Estimated by a model fitted to DFT

P-3m1 SrZn2As2(10-11) on F-43m AlAs(100) by surrogate r2SCAN+rVV10 → separation work 1.07 J m⁻²